Estimates, from a fitted model

For each compound: ML-estimated electrical resistivity [μΩ-cm]; ML-estimated room-temperature thermal conductivity [W/(m K)]; ML-estimated volume per atom V₀ [Å³]
Co3TbB is 70 16.1 12.45
YbSbRh2 is 62 14.6 17.24
Ir4Sn13Yb3 is 84 10.2 22.3
Cu2KGe2 is 19.5 39.9 19.36
Ca3Cu4Pb13 is 37.6 20.3 25.6
La11Pt4Sn8.8S0.2 is 226 0.90 28.4
tetragonal Ru2TmP2 (No. 139) is 44.9 21.2 15.15
rhombohedral Ni3Ge2Sb2 (No. 166) is 32.2 25.5 16.34